## AsNiSi [P-62m]
ML-DFT (r2SCAN) results
interband ε2 (1.25 eV): 25.1

## Cu4Pt [I4/m]
ML-DFT (r2SCAN) results
interband ε2 (1.5 eV): 19.3

## ordered Mg0.25Zn0.75S [P-43m], antisite sulfur on the zinc sublattice, at the defect's most favorable μ limit
ML-r²SCAN+rVV10 with HSE06 band edges results
remark: further charges may be stable
formation energy with Fermi level at valence band top (charge +2): 1.21 eV

## Mo5Os2Y5 [C2/m]
ML-DFT (r2SCAN) results
lowest plasma frequency: 2.24 eV

## SrFeAsO5 [Pbam]
ML-HSE06, on the structure from r²SCAN+U, of the electrons alone, at long wavelengths results
birefringence: 0.125

## Ba24O36Ti5W [P-3]
ML-r²SCAN0 results
volume: 18.3 Å³ per atom

## Rh5Sc6 [Immm]
ML-DFT (r2SCAN) results
mean interband ε2 from 800 to 2500 nm: 42.4

## ordered Cd0.5Zn0.5S [P63/m], evaluated at temperature T = 300 K
ML-DFT (r2SCAN) results
lattice thermal conductivity in 100 nm grains: 2.87 W/(m K)